RhF3 [Fd-3m] by ML-r2SCAN meta-GGA (remark: without LO-TO splitting) -> highest Γ-point phonon frequency 593 cm-1
Ag$_2$CdTiS$_4$ [Pmn2$_1$] by ML-r2SCAN+rVV10 (remark: without LO-TO splitting) -> highest Γ-point phonon frequency 415 cm-1
Zn2GeZrAs4 [Pmma] by ML-r2SCAN meta-GGA (remark: without LO-TO splitting) -> highest Γ-point phonon frequency 270 cm-1
Ba5PbI5 [C2/m] by ML-r2SCAN+rVV10 (remark: without LO-TO splitting) -> highest Γ-point phonon frequency 114 cm-1
Rb$_2$PdN$_2$ [F222] by ML-r2SCAN+rVV10 (remark: without LO-TO splitting) -> highest Γ-point phonon frequency 1454 cm-1
Ca3Mg4Ni2O9 [P-3m1] by ML-r2SCAN meta-GGA (remark: without LO-TO splitting) -> highest Γ-point phonon frequency 612 cm-1
Zn$_4$TeO$_3$ [Pmn2$_1$] by ML-r2SCAN meta-GGA (remark: without LO-TO splitting) -> highest Γ-point phonon frequency 496 cm-1
Ag2AuV3S6 [P-62m] by ML-r2SCAN meta-GGA (remark: without LO-TO splitting) -> highest Γ-point phonon frequency 455 cm-1
RbC2SbH6Se2 [C2/c] by ML-r2SCAN meta-GGA (remark: without LO-TO splitting) -> highest Γ-point phonon frequency 3226 cm-1
AsCu$_3$Se$_3$ [P2$_1$2$_1$2$_1$] by ML-r2SCAN meta-GGA (remark: without LO-TO splitting) -> highest Γ-point phonon frequency 258 cm-1
Ba$_5$Ca$_3$In$_4$Te$_6$Se$_8$ [R3] by ML-r2SCAN+rVV10 (remark: without LO-TO splitting) -> highest Γ-point phonon frequency 237 cm-1
MgBeZn$_7$S$_9$ [Cmc2$_1$] by ML-r2SCAN meta-GGA (remark: without LO-TO splitting) -> highest Γ-point phonon frequency 487 cm-1
CuIn$_2$Si$_2$N$_5$ [P2$_1$] by ML-r2SCAN meta-GGA (remark: without LO-TO splitting) -> highest Γ-point phonon frequency 934 cm-1
NbGeMn [F-43m] by ML-r2SCAN meta-GGA (remark: without LO-TO splitting) -> highest Γ-point phonon frequency 274 cm-1
La3In2Sn4Pt5 [Immm] by ML-r2SCAN meta-GGA (remark: without LO-TO splitting) -> highest Γ-point phonon frequency 195 cm-1
Na$_6$Sr$_3$P$_2$O$_{11}$ [Pmma] by ML-r2SCAN meta-GGA (remark: without LO-TO splitting) -> highest Γ-point phonon frequency 1005 cm-1
PaTe3Se2O6F13 [C2/c] by ML-r2SCAN meta-GGA (remark: without LO-TO splitting) -> highest Γ-point phonon frequency 958 cm-1
Cs$_2$NaAl$_3$AsF$_{17}$ [I-4] by ML-r2SCAN meta-GGA (remark: without LO-TO splitting) -> highest Γ-point phonon frequency 758 cm-1
SrCdSbH [P63mc] by ML-r2SCAN meta-GGA (remark: without LO-TO splitting) -> highest Γ-point phonon frequency 1372 cm-1
La$_3$YAs$_{24}$Pt$_{16}$ [C2/c] by ML-r2SCAN meta-GGA (remark: without LO-TO splitting) -> highest Γ-point phonon frequency 299 cm-1
Ba$_5$Sn$_2$ [C2/c] by ML-r2SCAN meta-GGA (remark: without LO-TO splitting) -> highest Γ-point phonon frequency 117 cm-1
RbNaSe [Pnma] by ML-r2SCAN+rVV10 (remark: without LO-TO splitting) -> highest Γ-point phonon frequency 190 cm-1
SrHgSnTe$_3$ [P2$_1$/m] by ML-r2SCAN+rVV10 (remark: without LO-TO splitting) -> highest Γ-point phonon frequency 147 cm-1
Mg$_2$HgCdS$_4$ [I-42m] by ML-r2SCAN+rVV10 (remark: without LO-TO splitting) -> highest Γ-point phonon frequency 345 cm-1